ZnCaO2(11-20) surface in P3m1, from the bulk band edges | ML-DFT-r2SCAN | E_vac − E_VBM: 4.61 eV